Provenance: each value below was estimated by a machine-learned model emulating the named method, and none was calculated or measured. Some random noise has been added.

The entry for a single Sn atom replacing Si at the buried interface of Y2In-covered SiGe (001) (remark: an idealized interface) records the ML-DFT (r2SCAN) interface segregation energy (lowest-energy interface site minus semiconductor bulk site) as -0.4 eV.
Turning to one B atom in place of a host Ge atom at the interface that Ge (001) forms with a-La0.6Al0.4O1.5 (remark: an idealized interface; a learned potential made the glass), the ML-DFT (r2SCAN) segregation energy amounts to about -1.9 eV.
With exchange and correlation described by ML-DFT (r2SCAN), the segregation energy (energy change on moving the dopant from inside the semiconductor to its most stable interface site) for Pt at an interstitial site at the junction of Re and Ge (110) (remark: an idealized interface) is -2.6 eV.
Within the ML-DFT (r2SCAN) approximation, the segregation energy (dopant energy at the best interface site minus that inside the semiconductor) for an interface between Y and Si (111) containing one In atom in place of a host Si atom (remark: an idealized interface) takes the value about -2.0 eV.
For the Se_Ge substitutional defect at the interface of Ge (111) with an overlayer of Sr (remark: an idealized interface), we find the ML-DFT (r2SCAN) dopant segregation energy (best interface site relative to the semiconductor interior, negative if the interface is preferred) to be about -1.8 eV.
The short answer is that the ML-DFT (r2SCAN) segregation energy (negative when the best interface site is more stable than a site inside the semiconductor) for the Zn_i defect at the interface of Rh on SiGe (001) (remark: an idealized interface) is -1.9 eV.
Q: What is the ML-DFT (r2SCAN) bulk-to-interface transfer energy (dopant energy at the best interface site minus that in the semiconductor) for Ir2Si on SiGe (110) with the F interstitial at the interface (remark: an idealized interface)? A: -2.04 eV.
Modelling an extra O atom between lattice sites at the plane of contact between YGa6 (relaxed from COD 1523759) and Si (111) (remark: an idealized interface) with ML-DFT (r2SCAN), one finds that the interface segregation energy (lowest-energy interface site minus semiconductor bulk site) is -0.6 eV.
The value we adopt for the ML-DFT (r2SCAN) dopant segregation energy of Zr5Si3 on Si (111) with one Cr atom in an interstitial position at the interface (remark: an idealized interface) is -3.1 eV.
The solute segregation energy (energy with the dopant at its preferred interface site less that with it in the semiconductor) obtained with ML-DFT (r2SCAN) for the Se_Si substitutional defect at an interface site in the YGa (relaxed from COD 2310244)/Si (111) stack (remark: an idealized interface) is -4.5 eV.
For F at an interstitial site located at the Si (111)/CaAl2 boundary (remark: an idealized interface), ML-DFT (r2SCAN) gives the dopant segregation energy as -3.8 eV.
This section concerns Be at a site normally held by Si located at the Si (001)/a-Al0.6Si0.4O1.7 boundary (remark: an idealized interface; a learned potential made the glass), whose interfacial dopant segregation energy in ML-DFT (r2SCAN) is -0.8 eV.
